Rough figures, taken from calculations and perturbed at random

{"formula": "α-Al2O3", "case": "zinc on the aluminum site next to the aluminum vacancy", "xc": "approximate HSE06", "remark": "Zn_Al–v_Al can rearrange into a lower defect", "transition level above valence band (-2/-3) [eV]": 2.14}
{"formula": "polar orthorhombic HfO2", "case": "yttrium in place of one hafnium atom paired with a hydrogen interstitial", "xc": "approximate HSE06", "(+1/0) level measured from the valence band maximum [eV]": 0.82}
{"formula": "monoclinic ZrO2", "case": "Al-on-Zr substitution paired with Si at a site normally held by Zr at nearest-neighbour distance", "xc": "approximate HSE06", "remark": "the host may rearrange around Al_Zr–Si_Zr(+1)", "thermodynamic charge transition level (+1/0) from the valence band [eV]": 0.32}
{"formula": "4H-SiC", "case": "fluorine at a carbon site next to a V_Si vacancy", "xc": "approximate HSE06", "E(+2/+1) − E_VBM [eV]": 0.63}
{"formula": "cubic Y2O3", "case": "F_O-Ge_Y complex", "xc": "approximate HSE06", "transition level for -1/-2 relative to the VBM [eV]": 5.07}
{"formula": "HfZrO4", "sg": "Pc", "case": "one Mg atom in place of a host Hf atom adjacent to the N-on-O substitution, an ordered alloy", "xc": "approximate HSE06", "ε(-1/-3) − E_V [eV]": 2.57}
{"formula": "rhombohedral LaAlO3", "sg": "R-3c", "case": "single N atom replacing O as a nearest neighbour of a vacancy on the O sublattice", "xc": "approximate HSE06", "thermodynamic +3/+2 level above the valence band [eV]": 1.02}
{"formula": "rutile SnO2", "sg": "P42/mnm", "case": "complex of an In_Sn substitution and indium in place of one tin atom", "xc": "approximate HSE06", "ε(0/-1) referenced to the valence band edge [eV]": 0.65}
{"formula": "bulk 2H-WSe2", "case": "P_Se-Ta_W complex", "xc": "approximate HSE06", "ε(-1/-2) referenced to the valence band edge [eV]": 1.04}
{"formula": "germanium", "case": "complex of a single F interstitial and Sn at a site normally held by Ge at nearest-neighbour separation", "xc": "approximate HSE06", "+1/-1 level relative to the VBM [eV]": 0.08}
{"formula": "bulk 2H-WS2", "case": "carbon on the sulfur site beside carbon on the sulfur site", "xc": "approximate HSE06", "thermodynamic -1/-2 level above the valence band [eV]": 1.31}
{"formula": "HfSiO4", "sg": "I41/amd", "case": "Y in place of one Hf atom beside P substituting for Si", "xc": "approximate HSE06", "transition level above valence band (+1/0) [eV]": 0.63}
{"formula": "rock-salt MgO", "case": "Ti on Mg's site next to interstitial H", "xc": "approximate HSE06", "location of ε(0/-1) above the valence band edge [eV]": 5.43}